# Learned estimates of DFT results for possibly hypothetical materials (not calculations)

Task: estimate the ML-r2SCAN with HSE06 band edges result for the O_N defect in Mg₄P₆N₁₂Se in I4̄3m, cubic (remark: further charges may be stable).
Answer: charge-state transition level (+1/0) under the CBM 2.44 eV

Q: What does ML-DFT (r2SCAN) give for the Sc-Ni-Sn compound ScNi₆Sn₆ in P6/mmm, hexagonal?
A: The imaginary dielectric function ε_2 (interband only) at 3 eV is 16.9.

Q: What does ML-r2SCAN+rVV10 give for C2/m AlNbO4(20-1) on P-3m1 ZrS2(0001)?
A: The interface dipole potential step ΔV is 0.33 eV.

Task: estimate the ML-r2SCAN+U result for FeCrF₄ (iron chromium fluoride) in C2/c, monoclinic.
Answer: normalized volume derivative of the magnetic moment, (V/M)(dM/dV) 0.03